Predictions of a model fitted to DFT

amorphous Al49Si27B24 oxynitride with 46% N by ML-r2SCAN+rVV10 (remark: a learned potential made the glass) → material density 2.80 g/cm³
amorphous Si19Te81 by ML-r2SCAN+rVV10 (remark: a learned potential made the glass) → material density 4.97 g/cm³
amorphous Si79Li17B4 oxide by ML-r2SCAN+rVV10 (remark: a learned potential made the glass) → material density 2.25 g/cm³
amorphous 28.5P2O5-54SiO2-17.5Al2O3 (mol%) by ML-r2SCAN+rVV10 (remark: a learned potential made the glass) → material density 2.37 g/cm³
a-Zn38Te62 by ML-r2SCAN+rVV10 (remark: a learned potential made the glass) → material density 5.47 g/cm³
amorphous 71ZrO2-21.5GeO2-7.5Bi2O3 (mol%) by ML-r2SCAN+rVV10 (remark: a learned potential made the glass) → material density 5.74 g/cm³
a-Ni58B42 by ML-r2SCAN (remark: a learned potential made the glass) → material density 7.49 g/cm³
amorphous 82TiO2-10BaO-8GeO2 (mol%) by ML-r2SCAN+rVV10 (remark: a learned potential made the glass) → material density 4.17 g/cm³
amorphous Si70Ge13Zn10Y7 oxide by ML-r2SCAN+rVV10 (remark: a learned potential made the glass) → material density 2.84 g/cm³
a-Ge32Ga11Se57 by ML-r2SCAN+rVV10 (remark: a learned potential made the glass) → material density 4.65 g/cm³
amorphous 39.3SnO2-12.4Ga2O3-24.7SiO2-23.6MgO (mol%) by ML-r2SCAN+rVV10 (remark: a learned potential made the glass) → material density 4.78 g/cm³
amorphous 58La2O3-30Ta2O5-12Al2O3 (mol%) by ML-r2SCAN+rVV10 (remark: a learned potential made the glass) → material density 6.67 g/cm³
a-Si12B88 by ML-r2SCAN (remark: a learned potential made the glass) → material density 4.46 g/cm³
amorphous Si66B28Te6 oxynitride with 24% N by ML-r2SCAN+rVV10 (remark: a learned potential made the glass) → material density 2.50 g/cm³
amorphous 51.2In2O3-34.1SiO2-10.9HfO2-3.9Al2O3 (mol%) by ML-r2SCAN+rVV10 (remark: a learned potential made the glass) → material density 5.96 g/cm³
amorphous 88.9SiO2-11.1Y2O3 (mol%) by ML-r2SCAN+rVV10 (remark: a learned potential made the glass) → material density 2.85 g/cm³